ML estimates for known or invented materials (not simulated directly).

Task: estimate the ML-r²SCAN result for MoAs₂O₆ (Aea2, #41).
Answer: bulk modulus 30.0 GPa